Learned estimates of DFT results:

TiN(001) on YF3(001) (β-YF3 structure) was studied in ML-r²SCAN+rVV10 (remark: this method failed a lab check), where its work of separation equals 0.95 J/m².
Within ML-r²SCAN, Al2NbO5 (space group P63/mmc) (for T = 300 K) is found to have a kL (no isotope scattering) of 15.5 W/(m·K).
C2Cr2Ti(010) surface (space group Immm) was studied in ML-r²SCAN, where its γ_surf equals 2.19 J/m².
Within ML-r²SCAN, amorphous Si0.8Sr0.2O0.957N0.562 (remark: a learned potential made the glass) is found to have a formation energy per atom (ΔEf) of -2.25 eV per atom.